Neural-network predictions

With ML-r²SCAN, we obtain for KTlUO4 [I4mm] an electronic permittivity of 4.23.

Calculations on Sr2Th2Al3VO13 [P-1] with ML-HSE06 yield an electronic permittivity of 3.52.

With ML-HSE06, we obtain for Dy5Ga3O12 [P2_1/c] an electronic permittivity of 3.54.

Calculations on Cd14GeSe16 [Cm] with ML-r²SCAN yield an electronic permittivity of 6.70.

With ML-r²SCAN, we obtain for BaSrC3 [P-1] an electronic permittivity by r2SCAN of 6.47.

With ML-HSE06, we obtain for Bi3TiNbO9 [P21/c] an electronic permittivity of 5.91.

Calculations on Ir7ZrO16 [P1] with ML-HSE06 yield an electronic permittivity of 11.0.

Calculations on KCd4Ga5S12 [P1] with ML-r2SCAN and r2SCAN+rVV10 yield an electronic permittivity of 5.06.